Formula, Symmetry, System, Theory, Remark, Result
trigonal Pb₇Ti₈O₂₆, P321, -, ML-HSE06, -, estimated bandgap energy 1.94 eV
Mo₂C deposited on InGaAs₂(001), -, -, ML-r2SCAN with HSE06 band edges, this method failed a lab check, φBn -0.11 eV
Ba3HfF10, Cmcm, "Ta on Hf's site, in the growth that favours it most", ML-r2SCAN with HSE06 band edges, further charges may be stable, E_form (EF at midgap) -0.89 eV
triclinic C₁₂H₁₈Co₃N₄O₁₈, P-1, -, ML-r2SCAN+U, -, E_form -0.84 eV atom⁻¹